Estimates for ideal, clean interfaces

- ZrB₁₂(111) deposited on MoSe₂(0001): ML-estimated r2SCAN+rVV10 (remark: this method failed a lab check: work of separation) W_sep 0.41 J m⁻²
- ThNi₂(101̄1) deposited on ThP(100): ML-estimated r2SCAN+rVV10 W_sep 2.14 J m⁻²
- NdSb(100) deposited on TiN(100): ML-estimated r2SCAN+rVV10 W_sep 0.88 J m⁻²
- Ti(0001) deposited on Hf₃AlN(010): ML-estimated r2SCAN+rVV10 W_sep 4.01 J m⁻²
- YB₂(101̄1) deposited on tetragonal ZrO₂(001): ML-estimated r2SCAN+rVV10 (remark: this method failed a lab check: work of separation) W_sep 1.66 J m⁻²
- CuSe₂(101) deposited on LaOF(001): ML-estimated r2SCAN+rVV10 (remark: this method failed a lab check: work of separation) W_sep 0.62 J m⁻²
- P213 CoSi(100) on P63/mmc Nd(0001): ML-estimated r2SCAN+rVV10 W_sep 3.35 J m⁻²
- LaRh(001) deposited on CaZnF₄(001): ML-estimated r2SCAN+rVV10 (remark: this method failed a lab check: work of separation) W_sep 1.56 J m⁻²
- TmAu(100) deposited on LaVO₄(001): ML-estimated r2SCAN+rVV10 (remark: this method failed a lab check: work of separation) W_sep 2.14 J m⁻²
- PrMg₂(111) deposited on Pd(110): ML-estimated r2SCAN+rVV10 W_sep 4.21 J m⁻²
- SrZnO₂(001) deposited on Ca₃AsN(110): ML-estimated r2SCAN+rVV10 W_sep 1.06 J m⁻²
- CuPd(110) on Sn-ended Ti2SnC(0001) (211 MAX structure): ML-estimated r2SCAN+rVV10 (remark: this method has passed no lab check, and failed one on pairs that react) W_sep 2.98 J m⁻²
- As(0001) deposited on NiSi(011): ML-estimated r2SCAN+rVV10 W_sep 1.07 J m⁻²
- Fm-3m NaBr(100) on Fm-3m MgSe(100): ML-estimated r2SCAN+rVV10 W_sep 0.23 J m⁻²
- Ni₃C(011̄2) deposited on Co₂Si(001): ML-estimated r2SCAN+rVV10 W_sep 4.24 J m⁻²
- Nb₃Ge(111) deposited on Ru(0001): ML-estimated r2SCAN+rVV10 W_sep 4.48 J m⁻²